# Surrogate-model predictions for materials that may not exist (not calculations)

At the ML-r2SCAN+rVV10 level, Ru(0001) in contact with VSi-terminated V₃Si(001) (A15 type) (remark: this method failed a lab check) shows a min(W_sep, 2γ_metal) of 5.2 J/m^2.
According to ML-r2SCAN+rVV10, Al(001) in contact with SiO₂(101) (α-cristobalite structure) (remark: this method failed a lab check) has a min(W_sep, 2γ_metal) of 0.214 J/m^2.
According to ML-r2SCAN+rVV10, Pt(111) on MgB2(10−11) (aluminium diboride structure) (remark: this method failed a lab check) has a min(W_sep, 2γ_metal) of 4.12 J/m^2.
At the ML-r2SCAN+rVV10 level, Pt(111) in contact with ThO₂(110) (fluorite type) (remark: this method failed a lab check) shows a min(W_sep, 2γ_metal) of 1.28 J/m^2.
At the ML-r2SCAN+rVV10 level, Au(001) in contact with Ta₃N₅(110) (pseudobrookite type) (remark: this method failed a lab check) shows a min(W_sep, 2γ_metal) of 1.14 J/m^2.
According to ML-r2SCAN+rVV10, Al(001) in contact with NaCl(001) (rock salt type) (remark: this method failed a lab check) has a min(W_sep, 2γ_metal) of 0.217 J/m^2.
According to ML-r2SCAN+rVV10, Al(111) on Ti-ended PbTiO3(100) (tetragonal perovskite structure) (remark: this method failed a lab check) has a min(W_sep, 2γ_metal) of 1.26 J/m^2.
According to ML-r2SCAN+rVV10, Ta(110) in contact with B-terminated Mo₂B(001) (CuAl2 type) (remark: this method failed a lab check) has a min(W_sep, 2γ_metal) of 5.7 J/m^2.